formula & theory & remark & result \\
\hline
In$_{0.9375}$Al$_{0.0625}$As$_{0.875}$Sb$_{0.125}$/In$_{0.0625}$Ga$_{0.9375}$As$_{0.375}$Sb$_{0.625}$, coherently strained to (001)-oriented GaSb & ML-HSE06 with spin–orbit coupling & this method failed a lab check & conduction-band edge of In$_{0.0625}$Ga$_{0.9375}$As$_{0.375}$Sb$_{0.625}$ above that of In$_{0.9375}$Al$_{0.0625}$As$_{0.875}$Sb$_{0.125}$ 0.40 eV \\
In$_{0.5}$Al$_{0.25}$Ga$_{0.25}$As/AlAs$_{0.125}$Sb$_{0.875}$, coherently strained to (001)-oriented InAs & ML-HSE06 with spin–orbit coupling & this method failed a lab check & conduction-band edge of AlAs$_{0.125}$Sb$_{0.875}$ above that of In$_{0.5}$Al$_{0.25}$Ga$_{0.25}$As 1.01 eV \\
GaAs$_{0.3125}$Sb$_{0.6875}$/Al$_{0.4375}$Ga$_{0.5625}$Sb, coherently strained to (001)-oriented GaAs & ML-HSE06 with spin–orbit coupling & this method failed a lab check & conduction-band edge of Al$_{0.4375}$Ga$_{0.5625}$Sb above that of GaAs$_{0.3125}$Sb$_{0.6875}$ -0.13 eV \\
GaAs$_{0.5}$Sb$_{0.5}$/GaAs$_{0.25}$Sb$_{0.75}$, coherently strained to (110)-oriented GaSb & ML-HSE06 with spin–orbit coupling & this method failed a lab check & conduction-band edge of GaAs$_{0.25}$Sb$_{0.75}$ above that of GaAs$_{0.5}$Sb$_{0.5}$ 0.24 eV \\
In0.3125Ga0.6875As/In0.5Al0.1875Ga0.3125P on GaAs(001) & ML-HSE06 with spin–orbit coupling & this method failed a lab check & conduction-band edge of In$_{0.5}$Al$_{0.1875}$Ga$_{0.3125}$P above that of In$_{0.3125}$Ga$_{0.6875}$As 0.58 eV \\
In$_{0.75}$Ga$_{0.25}$As/GaAs, coherently strained to (001)-oriented In$_{0.75}$Al$_{0.25}$As & ML-HSE06 with spin–orbit coupling & this method failed a lab check & conduction-band edge of GaAs above that of In$_{0.75}$Ga$_{0.25}$As 0.27 eV \\
GaAs/Al$_{0.8125}$Ga$_{0.1875}$As$_{0.125}$P$_{0.875}$, coherently strained to (001)-oriented In$_{0.625}$Ga$_{0.375}$P & ML-HSE06 with spin–orbit coupling & this method failed a lab check & conduction-band edge of Al$_{0.8125}$Ga$_{0.1875}$As$_{0.125}$P$_{0.875}$ above that of GaAs -0.11 eV \\
In$_{0.8125}$Ga$_{0.1875}$As$_{0.8125}$Sb$_{0.1875}$/In$_{0.4375}$Al$_{0.1875}$Ga$_{0.375}$As$_{0.6875}$Sb$_{0.3125}$, coherently strained to (001)-oriented Al$_{0.0625}$Ga$_{0.9375}$Sb & ML-HSE06 with spin–orbit coupling & this method failed a lab check & conduction-band edge of In$_{0.4375}$Al$_{0.1875}$Ga$_{0.375}$As$_{0.6875}$Sb$_{0.3125}$ above that of In$_{0.8125}$Ga$_{0.1875}$As$_{0.8125}$Sb$_{0.1875}$ 0.36 eV \\
Al$_{0.75}$Ga$_{0.25}$As$_{0.875}$P$_{0.125}$/In$_{0.75}$Ga$_{0.25}$As, coherently strained to (001)-oriented GaAs$_{0.8125}$P$_{0.1875}$ & ML-HSE06 with spin–orbit coupling & this method failed a lab check & conduction-band edge of In$_{0.75}$Ga$_{0.25}$As above that of Al$_{0.75}$Ga$_{0.25}$As$_{0.875}$P$_{0.125}$ -0.69 eV \\
Si$_{0.4375}$Ge$_{0.5625}$/Si$_{0.1875}$Ge$_{0.8125}$, coherently strained to (001)-oriented AlP & ML-HSE06 with spin–orbit coupling & this method failed a lab check & conduction-band edge of Si$_{0.1875}$Ge$_{0.8125}$ above that of Si$_{0.4375}$Ge$_{0.5625}$ 0.02 eV \\
GaSb/GaAs$_{0.625}$Sb$_{0.375}$, coherently strained to (001)-oriented GaSb & ML-HSE06 with spin–orbit coupling & this method failed a lab check & conduction-band edge of GaAs$_{0.625}$Sb$_{0.375}$ above that of GaSb -0.54 eV \\
GaAs$_{0.5625}$Sb$_{0.4375}$/In$_{0.9375}$Ga$_{0.0625}$P, coherently strained to (001)-oriented GaAs & ML-HSE06 with spin–orbit coupling & this method failed a lab check & conduction-band edge of In$_{0.9375}$Ga$_{0.0625}$P above that of GaAs$_{0.5625}$Sb$_{0.4375}$ -0.29 eV \\
In0.1875Al0.8125As0.3125P0.5Sb0.1875/In0.125Ga0.875As on InP(001) & ML-HSE06 with spin–orbit coupling & this method failed a lab check & conduction-band edge of In$_{0.125}$Ga$_{0.875}$As above that of In$_{0.1875}$Al$_{0.8125}$As$_{0.3125}$P$_{0.5}$Sb$_{0.1875}$ -0.47 eV \\
Al$_{0.4375}$Ga$_{0.5625}$As/Al$_{0.375}$Ga$_{0.625}$As, coherently strained to (110)-oriented Ge & ML-HSE06 with spin–orbit coupling & this method failed a lab check & conduction-band edge of Al$_{0.375}$Ga$_{0.625}$As above that of Al$_{0.4375}$Ga$_{0.5625}$As -0.05 eV \\
Al0.625Ga0.375As0.0625Sb0.9375/MgSe0.8125Te0.1875 on InP(110) & ML-HSE06 with spin–orbit coupling & this method failed a lab check & conduction-band edge of MgSe$_{0.8125}$Te$_{0.1875}$ above that of Al$_{0.625}$Ga$_{0.375}$As$_{0.0625}$Sb$_{0.9375}$ 0.04 eV \\
Si$_{0.03125}$Ge$_{0.96875}$/Si$_{0.625}$Ge$_{0.375}$, coherently strained to (001)-oriented InP & ML-HSE06 with spin–orbit coupling & this method failed a lab check & conduction-band edge of Si$_{0.625}$Ge$_{0.375}$ above that of Si$_{0.03125}$Ge$_{0.96875}$ -0.22 eV \\